Learned estimates of DFT results for real and hypothetical materials

Task: estimate the ML-DFT-r2SCAN result for AuPt<sub>4</sub>Lu (space group F-43m).
Answer: real dielectric function ε<sub>1</sub>(633 nm) 0.6

Task: estimate the ML-r2SCAN+rVV10 shifted to the HSE06 gap result for SrLaCs2Cl6 (space group R3).
Answer: reciprocal dispersive power 11.3

Q: What does ML-DFT-r2SCAN give for Mn<sub>4</sub>Ti<sub>3</sub>Er<sub>2</sub>Si<sub>5</sub> (space group Cm)?
A: The optical reflectivity R at 450 nm is 47.5 %.

Q: What does ML-r2SCAN shifted to the HSE06 gap give for NiMg<sub>2</sub>Ho<sub>6</sub>O<sub>12</sub> (space group I4/mmm)?
A: The 589 nm birefringence is 0.049.

Task: estimate the ML-r2SCAN+U result for Fr2KNiF6 (space group I4/mmm).
Answer: paramagnetic Curie–Weiss temperature 3 K

Q: What does ML-DFT-r2SCAN give for LaCa<sub>2</sub> (space group Pnma)?
A: The lowest of the three principal unscreened plasma energies is 1.45 eV.

Task: estimate the ML-DFT-r2SCAN result for IrAlLaO<sub>6</sub> (space group P-31c) (at 300 K).
Answer: Γ<sub>4ph</sub> as a percentage of Γ<sub>total</sub> for heat-carrying phonons 5.53

Q: What does ML-r2SCAN+rVV10 with HSE06 band edges give for N<sub>Se</sub> in Zn<sub>2</sub>HgSe<sub>3</sub> (space group Cc) (in the growth that favours it most) (remark: further charges may be stable)?
A: The formation energy at the VBM for charge state 0 is 3.88 eV.